Please note that all values here are machine-learned estimates of the indicated method's results, not actual calculations or measurements. Some random noise has been added.

Note that the ML-r2SCAN+rVV10 separation energy per unit area (after relaxation, impurity kept on the side that minimizes the energy) for Cd(0001) in contact with SiC(110) (zinc blende structure) across an interface containing 0.40 ML of manganese (remark: this method failed its lab check) is 1.8 J m-2.
ML-r2SCAN meta-GGA | an overlayer of Ga(010) on MgF2(100) (rutile structure) with carbon at a coverage of 2/3 ML at the buried interface (remark: not checked against measurements) | relaxed work of separation (impurity left on the energetically preferred surface) | about 0.2 J m-2
For a layer of Pb(111) on a substrate of MgO(110) (rock salt structure) with carbon at a dose of 2.7e14 cm^-2 sandwiched between them (remark: not checked against measurements), we find the ML-r2SCAN meta-GGA relaxed adhesion energy (work per area to split the interface, minimized over which surface keeps the impurity) to be 0.63 J m-2.
With ML-r2SCAN meta-GGA, the relaxed adhesion energy (work per area to split the interface, minimized over which surface keeps the impurity) for the CuAu(101)/TiSi2(111) (C54 structure) junction incorporating a sheet density of 8.9e14 magnesium atoms per cm² (remark: not checked against measurements) is 1.54 J m-2.
In the ML-r2SCAN+rVV10 description of the TiN(001)/Ti-ended TiB2(0001) (aluminium diboride structure) boundary decorated with hydrogen at an areal density of 2.1 nm^-2 (remark: this method has passed no lab check, and failed one on pairs that react), the impurity-modified work of separation is about 2.8 J m-2.
Property: relaxed work of separation (impurity left on the energetically preferred surface); system: the interface between Sn(100) and SrO(110) (rock salt structure) containing zirconium at a dose of 8.9e14 cm^-2 (remark: this method failed a lab check: a work of adhesion's change between two substrates); ML-r2SCAN+rVV10 value: about 1.86 J m-2.
The ML-r2SCAN+rVV10 prediction for the work of separation after relaxation of Ru(0001) on La2SiO5(-101) (X1 oxyorthosilicate structure) with 9.7 phosphorus atoms per square nanometre trapped beneath the film (remark: this method failed a lab check: a work of adhesion's change between two substrates) is 0.7 J m-2.
The table lists the ML-r2SCAN+rVV10 relaxed film-substrate work of separation for TiAl(101) deposited over chlorine at a dose of 8.9e14 cm^-2 on CaF2(111) (fluorite structure) (remark: this method failed a lab check: a work of adhesion's change between two substrates) as 0.47 J m-2.
With exchange and correlation described by ML-r2SCAN meta-GGA, the relaxed interfacial work of separation for NiAl(110) bonded to LaScO3(100) (orthorhombic perovskite structure) with an amount of manganese equivalent to 1/2 ML in between (remark: not checked against measurements) is 1.5 J m-2.
